Values estimated by a neural network for known or invented materials (not calculations):

The (100) surface of tetragonal Fe1 Ga1 Nb1 O6 (#102) (from the bulk band edges) was studied in ML-HSE06, where its IP equals 8.30 eV. Within ML-r²SCAN, hexagonal Al1 Ni1 Ti1 (#189) is found to have a room-temperature resistivity of 77 μΩ cm. a tetragonal copper dialuminide (101)/monoclinic ScAl$_{3}$N$_{4}$(010) [wurtzite (11-20)] stack was studied in ML-r²SCAN+rVV10 (remark: this method failed a lab check), where its W$_{sep}$ equals 1.80 J/m^2. Within ML-r²SCAN+rVV10, orthorhombic As2 Ba1 Na3 P1 Sr2 (#38) is found to have a predicted E$_{g}$ of 1.49 eV. rhombohedral Cr1 F6 Li2 Na1 (#146) was studied in ML-r²SCAN, where its total (electronic + ionic) dielectric constant equals 6.18. Within ML-r²SCAN, a neutral Ge vacancy in LaPd2Ge3 (I4/mmm) (Ge-rich) is found to have a formation enthalpy of 1.31 eV. Within ML-r²SCAN with HSE06's shift, amorphous Te-Se-Ge (36 at.% Se and 7 at.% Ge, balance Te) (remark: a learned potential made the glass; this method failed a lab check) is found to have a predicted Tauc gap energy E$_{T}$ of 0.71 eV. β-YF3-structured yttrium fluoride (001) covered by CuPd(110) was studied in ML-r²SCAN+rVV10 with HSE06 band edges, where its Φ$_{Bn}$ equals 4.82 eV.